Machine-learning estimates, not calculations

| compound | system | functional | complex binding energy, Ba_Hf(0) + Sr_Hf(-2) → Ba_Hf–Sr_Hf(-2) [eV] |
|---|---|---|---|
| m-HfO2 | barium in place of one hafnium atom paired with strontium in place of one hafnium atom | ML-predicted HSE06 | 1.03 |